Estimates, from a fitted model

Table. ML-estimated rigidity modulus [GPa].
Li12S3Ge4: 27.5
NaNiCl3: 10.9
Te2S3: 11.4
InFe: 42.1
TaSi: 113
Ag6In5 (#15): 19.4
CrMn6Ni6: 70
Zr6AuSiN4: 103